These calculated values have been blurred a little, so none is exact

approximate hybrid DFT (HSE06) predicts that Ga on Zr's site next to Hf on Zr's site in monoclinic ZrO2 (P21/c) (remark: the host may rearrange around Ga_Zr–Hf_Zr(+1)) has a (0/+) donor level below the conduction band of 4.51 eV.
approximate hybrid DFT (HSE06) predicts that the Mg_Hf-Sc_Hf complex in HfO2 (Pca21, orthorhombic) (remark: the host may rearrange around Mg_Hf–Sc_Hf(+1)) has a (0/+) donor level below the conduction band of 6.22 eV.
approximate hybrid DFT (HSE06) gives the Mg_In-F_i complex in c-In2O3 (remark: Mg_In–F_i can rearrange into a lower defect) a (2-/-) double acceptor level below the conduction band of 0.95 eV.
approximate hybrid DFT (HSE06) predicts that N on O's site in beta-Ga2O3 (C2/m) has a (+/2+) double donor level below the conduction band of 2.65 eV.
approximate hybrid DFT (HSE06) gives the Mg_Si-P_C complex in 4H-SiC (P63mc, hexagonal) a (-/0) acceptor level below the conduction band of 2.3 eV.
approximate hybrid DFT (HSE06) predicts that the Ca_Al-Ti_Al complex in alpha-Al2O3 has a (0/+) donor level below the conduction band of 7.01 eV.
approximate hybrid DFT (HSE06) gives the N_Ge-V_Ge complex in Ge a (3-/2-) triple acceptor level below the conduction band of -0.02 eV.
approximate hybrid DFT (HSE06) gives the Cl_Se-O_Se complex in 2H-WSe2 a (0/+) donor level below the conduction band of -0.06 eV.
approximate hybrid DFT (HSE06) predicts that N on C's site in C (Fd-3m) has a (-/0) acceptor level below the conduction band of 0.79 eV.
approximate hybrid DFT (HSE06) gives the Mg_Ga-P_N complex in GaN (remark: Mg_Ga–P_N can rearrange into a lower defect) a (-/0) acceptor level below the conduction band of 2.34 eV.
approximate hybrid DFT (HSE06) predicts that the In_Zn-V_O complex in ZnO has a (+/3+) transition level below the conduction band of 1.48 eV.
approximate hybrid DFT (HSE06) predicts that F on O's site next to a vacancy of La in rhombohedral LaAlO3 (R-3c) has a (0/+) donor level below the conduction band of 5.05 eV.